At 300 K, MnS1.88Se0.12 has an ML-estimated energy gap of 1.8 electron-volts.
Properties of K0.03Cs0.97Cr3O8
ML-estimated E_g: 1.27 electronvolts
Sn2GaBi3S8 (RT): ML-estimated band-gap energy = 1.5 electron volts
By comparison, the ML-estimated bandgap of I-42d Cu0.768Ag0.192InTe2 is 1.00 eV.
ML-estimated bandgap [GaN0.8O0.2] = 2.7 eV
LiPSe2 has an ML-estimated band gap energy of 1.51 electron-volts at room temperature.
We note that Te1.5W1.5N2O14 has an ML-estimated band gap of 3.21 eV.
The room-temperature ML-estimated band gap E_g in NiNa4SeO6 is 3.14 eV.
Na1.95Tl0.05PdSe2 is described by an ML-estimated E_g of 0.62 eV.
Just to confirm, the room-temperature ML-estimated band gap of Cu2CdSn0.62Si0.38S4 is 1.7 eV.
Does anyone have the ML-estimated band gap of Al0.19Zn0.9P0.1Te0.81 handy?
It's 2.29 eV.
# ML-estimated energy gap of Zn3ScAs3: 0.36 eV
ML-estimated bandgap (Ga2GeSe): 1.3 eV
Importantly, the ML-estimated band gap of Mn2Zn3Ni2Mo7N20 is 1.46 electronvolts.
The ML-estimated E_g exhibited by Li2O4GeSr (P3121) is 5.60 eV.
> what's the room-temperature ML-estimated bandgap of Ag3AsSe4?
0.97 electronvolts